Au1 S1 Ti1(001) [P2_1/c] | ML-r²SCAN | surface formation energy 0.62 J/m^2
NaSbTe2 [Fd-3m], (110) surface | ML-r2SCAN+rVV10 | surface formation energy 0.39 J/m^2
Ga2 Mg1 Rh1(111) [Fm-3m] | ML-r²SCAN | surface formation energy 0.74 J/m^2
Ga2 Sc1 V1(101) [P4/mmm] | ML-r²SCAN | surface formation energy 1.55 J/m^2
CaSiNiO4 [P21/m], (10-1) surface | ML-r2SCAN+U | surface formation energy 0.82 J/m^2
Au1 Mn1 O8 Ra4(111) [Cmmm] | ML-r²SCAN | surface formation energy 0.60 J/m^2
Na5 Sb1 Se8 W1(100) [I-4m2] | ML-r2SCAN+rVV10 | surface formation energy 0.28 J/m^2
Ga1 Ge3 Os4(10-14) [R3] | ML-r2SCAN+rVV10 | surface formation energy 2.14 J/m^2
Ca1 Cd4 Gd1(010) [Imm2] | ML-r²SCAN | surface formation energy 0.87 J/m^2
Al1 At5 Y4(01-12) [P-3] | ML-r2SCAN+rVV10 | surface formation energy 0.32 J/m^2
Ba3SrAu2 [C2/m], (201) surface | ML-r2SCAN+rVV10 | surface formation energy 0.39 J/m^2
Cr1 Lu2 O6(102) [I-42m] | ML-r²SCAN | surface formation energy 0.87 J/m^2